Machine-learning estimates, not calculations

{"compound": "trigonal ZrS2(0001)/hexagonal Si3N4(0001) interface", "method": "ML-predicted r2SCAN+rVV10", "work of separation W_sep [J/m^2]": 0.81}
{"compound": "hexagonal BaAgSb(10-10)/monoclinic ScTaO4(010) interface", "method": "ML-predicted r2SCAN+rVV10", "work of separation W_sep [J/m^2]": 0.61}
{"compound": "fcc Co(100)/hexagonal ZrB2(0001) interface", "method": "ML-predicted r2SCAN+rVV10", "work of separation W_sep [J/m^2]": 5.14}
{"compound": "Sr-terminated cubic perovskite-type SrVO3(001)–TiAl(101) interface", "method": "ML-predicted r2SCAN+rVV10", "remark": "this method has passed no lab check, and failed one on pairs that react", "work of separation W_sep [J/m^2]": 1.02}
{"compound": "rhombohedral Ga2O3(01-12)/tetragonal ScPO4(110) interface", "method": "ML-predicted r2SCAN+rVV10", "work of separation W_sep [J/m^2]": 0.99}
{"compound": "cubic FeCo(110)/monoclinic Ni3Sn4(001) interface", "method": "ML-predicted r2SCAN+rVV10", "work of separation W_sep [J/m^2]": 3.07}
{"compound": "CsCl-type ThTe(110)/hexagonal Tm(0001) interface", "method": "ML-predicted r2SCAN+rVV10", "work of separation W_sep [J/m^2]": 2.03}
{"compound": "Fd-3m ZrMo2(111) on I41/amd YSi2(103)", "method": "ML-predicted r2SCAN+rVV10", "work of separation W_sep [J/m^2]": 3.99}
{"compound": "monoclinic Pd7Se2(10-1)/hexagonal Mg(0001) interface", "method": "ML-predicted r2SCAN+rVV10", "work of separation W_sep [J/m^2]": 2.86}
{"compound": "Pnma YScO3(110) on R-3c IrF3(01-12)", "method": "ML-predicted r2SCAN+rVV10", "work of separation W_sep [J/m^2]": 2.19}
{"compound": "fluorite-type DyH2(111)/tetragonal TiSb2(112) interface", "method": "ML-predicted r2SCAN+rVV10", "work of separation W_sep [J/m^2]": 1.75}
{"compound": "C2/m Nb6C5(021) on P63/mmc Hf(0001)", "method": "ML-predicted r2SCAN+rVV10", "work of separation W_sep [J/m^2]": 4.69}
{"compound": "FeSi-type RhSi(110)–Re(0001) interface", "method": "ML-predicted r2SCAN+rVV10", "remark": "this method has passed no lab check, and failed one on pairs that react", "work of separation W_sep [J/m^2]": 3.81}
{"compound": "SiC(111)B [F-43m]/trigonal MgBe2N2(0001) interface", "method": "ML-predicted r2SCAN+rVV10", "work of separation W_sep [J/m^2]": 2.43}
{"compound": "orthorhombic CaCl2(010)/tetragonal Ba4Sb2O(101) interface", "method": "ML-predicted r2SCAN+rVV10", "work of separation W_sep [J/m^2]": 0.46}
{"compound": "cubic V3Ge(100)/TiSi2(010) [Cmcm] interface", "method": "ML-predicted r2SCAN+rVV10", "work of separation W_sep [J/m^2]": 3.7}
{"compound": "B2 HoRh(110)/orthorhombic SiS2(100) interface", "method": "ML-predicted r2SCAN+rVV10", "remark": "this method failed a lab check: work of separation", "work of separation W_sep [J/m^2]": 1.23}
{"compound": "rhombohedral B13C2(0001)/rhombohedral MoS2(0001) interface", "method": "ML-predicted r2SCAN+rVV10", "remark": "this method failed a lab check: work of separation", "work of separation W_sep [J/m^2]": 1.28}
{"compound": "cubic ScPt3(100)/L21 Co2FeAl(100) interface", "method": "ML-predicted r2SCAN+rVV10", "work of separation W_sep [J/m^2]": 5.22}
{"compound": "Fdd2 PtF4(010) on P63mc BeO(0001)B", "method": "ML-predicted r2SCAN+rVV10", "work of separation W_sep [J/m^2]": 1.22}
{"compound": "AlB2-type YSi2(11-20)/B27-TiB(101) interface", "method": "ML-predicted r2SCAN+rVV10", "work of separation W_sep [J/m^2]": 3.05}
{"compound": "Im-3m Li(110) on Pm-3m CsPbF3(100)", "method": "ML-predicted r2SCAN+rVV10", "remark": "this method failed a lab check: work of separation", "work of separation W_sep [J/m^2]": 0.92}
{"compound": "tetragonal ZnSiAs2(100)/NaCl-type LiH(100) interface", "method": "ML-predicted r2SCAN+rVV10", "work of separation W_sep [J/m^2]": 0.26}
{"compound": "TiN(001) on TiSi(001) (FeB structure)", "method": "ML-predicted r2SCAN+rVV10", "remark": "this method has passed no lab check, and failed one on pairs that react", "work of separation W_sep [J/m^2]": 2.14}
{"compound": "hexagonal MoN(11-20)/L12 ThRh3(110) interface", "method": "ML-predicted r2SCAN+rVV10", "work of separation W_sep [J/m^2]": 4}
{"compound": "Y-terminated aluminium diboride-type YB2(0001)–Pb(001) interface", "method": "ML-predicted r2SCAN+rVV10", "remark": "this method has passed no lab check, and failed one on pairs that react", "work of separation W_sep [J/m^2]": 1.67}
{"compound": "Pmmn Cu3Ge(001) on Pm-3m HfIr3(110)", "method": "ML-predicted r2SCAN+rVV10", "work of separation W_sep [J/m^2]": 3.9}
{"compound": "Si-terminated FeSi-type CoSi(111)–Pb(001) interface", "method": "ML-predicted r2SCAN+rVV10", "remark": "this method has passed no lab check, and failed one on pairs that react", "work of separation W_sep [J/m^2]": 1.89}
{"compound": "tetragonal MoSi2(001)/antiperovskite Na3OCl(110) interface", "method": "ML-predicted r2SCAN+rVV10", "remark": "this method failed a lab check: work of separation", "work of separation W_sep [J/m^2]": 0.65}
{"compound": "cubic CoSi2(110)/cubic TiW(111) [bcc (111)] interface", "method": "ML-predicted r2SCAN+rVV10", "work of separation W_sep [J/m^2]": 4.57}
{"compound": "Ir(111) on B-ended ReB2(0001) (rhenium diboride structure)", "method": "ML-predicted r2SCAN+rVV10", "remark": "this method has passed no lab check, and failed one on pairs that react", "work of separation W_sep [J/m^2]": 3.25}
{"compound": "L12 NbIr3(100)/hexagonal LaZn5(10-10) interface", "method": "ML-predicted r2SCAN+rVV10", "work of separation W_sep [J/m^2]": 4.4}